Estimates for ideal, clean interfaces

ML-estimated r2SCAN+rVV10 run on tetragonal niobium phosphide (001) on a titanium disilicide (010) (Cmcm) substrate finished: work of separation = 4.14 J/m²